Values estimated by a neural network for known or invented materials (not calculations):

* Sr6Ca2HfNb15Ga4 (space group Cmm2, No. 35): ML-r2SCAN meta-GGA ωp 2.4 eV
* Ni10Sn3Pb5F36 (space group Cmc2_1, No. 36): ML-HSE06 hybrid DFT predicted band gap Eg 4.6 eV